Output of a DFT surrogate for possibly hypothetical materials (not first-principles results):

ML-r2SCAN+rVV10 gives CaICl (space group #156) a predicted E_g of 4.4 eV.

ML-r²SCAN predicts that Hf2Al3C4 (space group #194) has a predicted E_g of 0.0 eV.

ML-r²SCAN gives ZrMo2Pd4Pt (space group #139) a predicted E_g of 0.0 eV.

ML-r²SCAN gives CaLa3Mg3Ni5As8Pt3 (space group #157) a predicted E_g of 0.0 eV.

ML-r²SCAN gives Zn3Fe2SiS8 (space group P21) a predicted E_g of 1.1 eV.

ML-PBEsol gives CaIr3Au2 (space group #191) a predicted E_g of 0.0 eV.

ML-r²SCAN gives AuIn2S3Cl (space group #166) a predicted E_g of 0.6 eV.

ML-r²SCAN gives Hf4Mo3Tc5 (space group #187) a predicted E_g of 0.0 eV.

ML-r²SCAN gives Sm6In2O (space group #164) (remark: 4f levels left out) a predicted E_g of 0.0 eV.

ML-r²SCAN predicts that CuFeP2 (space group #129) has a predicted E_g of 0.0 eV.

ML-r2SCAN+rVV10 predicts that Zn3P2 (space group #155) has a predicted E_g of 0.5 eV.

ML-r²SCAN predicts that SrY3TiN5 (space group #12) has a predicted E_g of 0.7 eV.

ML-r²SCAN predicts that Y6S5F8 (space group P21/c) has a predicted E_g of 2.5 eV.

ML-r2SCAN+rVV10 gives LaIrCl (space group #164) a predicted E_g of 0.0 eV.

ML-r²SCAN gives Li2Mn2C12O12·2H2O (space group #14) a predicted E_g of 2.1 eV.

ML-r2SCAN+rVV10 gives RbGeI2Br (space group Cm) a predicted E_g of 0.7 eV.

ML-r²SCAN gives Mg4MnZn2Ga4 (space group #12) a predicted E_g of 0.0 eV.

ML-r²SCAN gives CrZr2AuN (space group #123) a predicted E_g of 0.0 eV.

ML-r²SCAN gives Ta2CAs2 (space group R-3m) a predicted E_g of 0.0 eV.

ML-r²SCAN gives Y2AgIn2 (space group #8) a predicted E_g of 0.0 eV.

ML-r2SCAN+U predicts that Rb2NiTeO2(PO4)2 (space group #92) has a predicted E_g of 3.3 eV.

ML-r²SCAN gives Ce6YO12 (space group #148) a predicted E_g of 0.0 eV.

ML-r2SCAN+rVV10 predicts that Na4Li6Ag5Bi5Br30 (space group #15) has a predicted E_g of 2.5 eV.

ML-r²SCAN gives YbFeF8 (space group P21/m) a predicted E_g of 0.5 eV.